# ML estimates for real and hypothetical materials

We ran ML-r²SCAN+rVV10 on Se$_{0.68}$Sb$_{0.2}$S$_{0.12}$ glass (remark: a learned potential made the glass) and found that its Young's modulus is 15.8 GPa.